RaCdBi$_{2}$Au$_{2}$O$_{8}$ (P2$_{1}$) was studied in ML-r2SCAN, where its ΔE$_{f}$ equals -1.18 eV per atom. Within ML-r2SCAN+rVV10, VMoNi3P5 (P21/m) is found to have a ΔE$_{f}$ of -0.62 eV per atom. Ca$_{6}$GePt$_{3}$ (P3m1) was studied in ML-BEEF-vdW, where its ΔE$_{f}$ equals -0.72 eV per atom. Within ML-r2SCAN+rVV10, Ba$_{2}$(BF$_{4}$)F$_{3}$ (P-1) is found to have a ΔE$_{f}$ of -3.79 eV per atom. Within ML-r2SCAN, Rb5Na4Li2B11O22 (P-31m) is found to have a ΔE$_{f}$ of -2.47 eV per atom. Within ML-r2SCAN, HgBeGe$_{2}$As$_{4}$ (P222$_{1}$) is found to have a ΔE$_{f}$ of -0.09 eV per atom. Cs2Cd2AsP (P1) was studied in ML-r2SCAN, where its ΔE$_{f}$ equals -0.50 eV per atom. lithium phosphate (Li$_{3}$PO$_{4}$) (Pmn2$_{1}$) was studied in ML-r2SCAN, where its ΔE$_{f}$ equals -2.60 eV per atom. Within ML-revTPSS, HfMn$_{4}$B$_{2}$ (Cmmm) is found to have a ΔE$_{f}$ of -0.42 eV per atom. AlNb$_{14}$N$_{15}$ (R3m) was studied in ML-r2SCAN, where its ΔE$_{f}$ equals -1.26 eV per atom. SrMgNi4Sb2Pd4 (P-42m) was studied in ML-r2SCAN, where its ΔE$_{f}$ equals -0.36 eV per atom. LiSc2AgMg8S12 (F222) was studied in ML-r2SCAN, where its ΔE$_{f}$ equals -1.66 eV per atom. Within ML-r2SCAN, Ca$_{2}$MoAl$_{3}$ (Pmm2) is found to have a ΔE$_{f}$ of -0.14 eV per atom. CuInUS$_{3}$ (Cmcm) was studied in ML-r2SCAN, where its ΔE$_{f}$ equals -1.11 eV per atom. Within ML-r2SCAN, Fr4Na4S (I4/m) is found to have a ΔE$_{f}$ of -0.34 eV per atom. Within ML-optB86b-vdW, La$_{4}$Cd$_{3}$GaIr (P6$_{3}$/mmc) is found to have a ΔE$_{f}$ of -0.46 eV per atom. Within ML-r2SCAN, Y$_{3}$Ni$_{7}$Ga$_{2}$ (R-3m) is found to have a ΔE$_{f}$ of -0.48 eV per atom. Na2PdS2 (Cmc21) was studied in ML-HSE06+D3, where its ΔE$_{f}$ equals -0.98 eV per atom. Within ML-r2SCAN, TiTe$_{7}$Ir$_{6}$Se$_{8}$ (P4/mmm) is found to have a ΔE$_{f}$ of -0.41 eV per atom. Within ML-HSE06, Rb$_{6}$O(GeO$_{3}$)$_{2}$ (R-3m) is found to have a ΔE$_{f}$ of -1.67 eV per atom. Within ML-r2SCAN+rVV10, C$_{10}$H$_{10}$N$_{8}$ (P2$_{1}$/c) is found to have a ΔE$_{f}$ of 0.05 eV per atom. CsYSe$_{2}$ (R-3m) was studied in ML-r2SCAN, where its ΔE$_{f}$ equals -2.04 eV per atom. Within ML-r2SCAN+rVV10, C$_{18}$H$_{11}$BrCl$_{2}$N$_{2}$O (P-1) is found to have a ΔE$_{f}$ of -0.03 eV per atom. K$_{2}$PbF$_{4}$ (Pbam) was studied in ML-r2SCAN, where its ΔE$_{f}$ equals -2.78 eV per atom.